Estimated by a model fitted to DFT

* Bi(01-12)/ZnSiO3(110): ML-r2SCAN+rVV10 (remark: this method failed a lab check: work of separation) separation work 0.44 J m-2
* Al(111)/Li2ZrF6(20-21): ML-r2SCAN+rVV10 (remark: this method failed a lab check: work of separation) separation work 0.19 J m-2